# Machine-learning estimates for possibly hypothetical materials

ML-r2SCAN+rVV10 run on In₅Bi₂Sb₃O₁₅ (R3̄c, #167) finished: effective mass of holes = 4.4 m_e
ML-r2SCAN+rVV10, without spin-orbit coupling, averaged at 300 K, over all directions run on K2AgCoF6 (P21) finished: mean hole effective mass m_h* = 3.3 m_e
ML-r²SCAN run on Ca₃Cr₆CdSe₂O₂₈ (I4̄2m, #121) finished: effective mass of holes = 13.3 m_e
ML-r²SCAN run on Sr₂Li₂Y₅ScS₁₂ (C2/m, #12) finished: effective mass of holes = 1.15 m_e
ML-r2SCAN+rVV10 run on Cs₄NaLi₃BeCd₃Te₈ (I4̄m2, #119) finished: effective mass of holes = 1.01 m_e
ML-r²SCAN run on Na(N₂H₄)₂(GaH₄) (Cc, #9) finished: effective mass of holes = 10.2 m_e
ML-r²SCAN run on K₃TaO₄ (Fmm2, #42) finished: effective mass of holes = 8.0 m_e
ML-r2SCAN+rVV10 run on KLa₂GeN₂O₉ (Ibca, #73) finished: effective mass of holes = 8.0 m_e